Approximate values from a learned model for known or invented materials (not simulated directly)

[ML-r2SCAN] As1 Ca2 O8 Pu1 [Cmmm]: electron effective mass = 8.5 m_0
[ML-r2SCAN] Zr4AlIn3Sb4O24 [P-1]: electron effective mass = 0.42 m_0